Estimates for ideal, clean interfaces

Calculations on MoSi2(001) deposited on Nb3Si(100) with ML-estimated r2SCAN+rVV10 yield a work of separation (WoS) of 3.9 J/m². With ML-estimated r2SCAN+rVV10, we obtain for Al(111) on Mo-terminated SrMoO3(001) (cubic perovskite structure) (remark: this method has passed no lab check, and failed one on pairs that react) an interfacial cleavage energy of 1.8 J/m². With ML-estimated r2SCAN+rVV10, we obtain for F-43m CdTe(100) on P42/mnm MgF2(100) a work of separation (WoS) of 0.3 J/m². With ML-estimated r2SCAN+rVV10, we obtain for ZrTe(10-11) deposited on BaBr2(100) (remark: this method failed a lab check: work of separation) a work of separation (WoS) of 0.9 J/m². With ML-estimated r2SCAN+rVV10, we obtain for BaZnOS(010) deposited on SrN6(011) a work of separation (WoS) of 0.8 J/m². With ML-estimated r2SCAN+rVV10, we obtain for PdAs2(100) deposited on YB6(110) a work of separation (WoS) of 1.8 J/m². With ML-estimated r2SCAN+rVV10, we obtain for Pm-3m SmRh(110) on P63/mmc Os(0001) a work of separation (WoS) of 3.8 J/m². Calculations on V(110) on Si2N2O(110) (sinoite structure) with ML-estimated r2SCAN+rVV10 (remark: this method failed its lab check) yield an interfacial cleavage energy of 2.8 J/m². With ML-estimated r2SCAN+rVV10, we obtain for Pd3Te2(110) deposited on TiAlN2(110) [rock salt (100)] a work of separation (WoS) of 1.3 J/m². Calculations on PaIr3(110) deposited on RbYS2(10-14) with ML-estimated r2SCAN+rVV10 (remark: this method failed a lab check: work of separation) yield a work of separation (WoS) of 1.8 J/m². With ML-estimated r2SCAN+rVV10, we obtain for Sr2TiO4(001) deposited on RbAu(110) a work of separation (WoS) of 0.6 J/m². Calculations on Fm-3m HoS(100) on P6/mmm CoSn(0001) with ML-estimated r2SCAN+rVV10 yield a work of separation (WoS) of 2 J/m².